Estimated by a model fitted to DFT

* P63/mmc Hf(0001) on R-3 MgTiO3(0001): ML-predicted r2SCAN+rVV10 (remark: this method failed a lab check: work of separation) separation work 2.27 J/m^2
* Ca4P2O(001)/SiO2(110) [I-42d]: ML-predicted r2SCAN+rVV10 separation work 1.91 J/m^2
* Ti5Te4(100)/CsICl2(10-11): ML-predicted r2SCAN+rVV10 (remark: this method failed a lab check: work of separation) separation work 1.65 J/m^2
* Gd2BiO2(101)/AlB2-type YSi2(11-20): ML-predicted r2SCAN+rVV10 separation work 1.25 J/m^2
* Cu3Au(111) on Y2Si2O7(111) (thortveitite structure): ML-predicted r2SCAN+rVV10 (remark: this method failed a lab check: a work of adhesion's change between two substrates) ideal work of separation (W_sep) 0.81 J/m^2
* LiTl(110)/Gd2BiO2(001): ML-predicted r2SCAN+rVV10 separation work 1.37 J/m^2
* Cu(110)/CrB4(100): ML-predicted r2SCAN+rVV10 separation work 3.71 J/m^2
* NaO(10-10)/cubic CdSe(110): ML-predicted r2SCAN+rVV10 separation work 1.11 J/m^2
* P63/mmc LiO(11-20) on Fddd Sc2S3(001): ML-predicted r2SCAN+rVV10 separation work 1.31 J/m^2
* BaTe(100)/BeO(11-20): ML-predicted r2SCAN+rVV10 separation work 0.36 J/m^2
* I4/mcm CuAl2(110) on Pnma SnSe(100): ML-predicted r2SCAN+rVV10 (remark: this method failed a lab check: work of separation) separation work 1.02 J/m^2
* cubic La(110)/hexagonal MoS2(0001): ML-predicted r2SCAN+rVV10 (remark: this method failed a lab check: work of separation) separation work 1.22 J/m^2